Predictions of a model fitted to DFT for materials that may not exist (not simulated directly):

According to ML-DFT-r2SCAN, MnCrLaSi2 in P3m1 has an ε2 at 1 eV excluding the intraband (Drude) term of 20.9.
At the ML-r2SCAN+rVV10 and r2SCAN level, ordered In2Te1.5Se1.5 in Cm shows a Froehlich coupling parameter of the electron polaron of 0.55.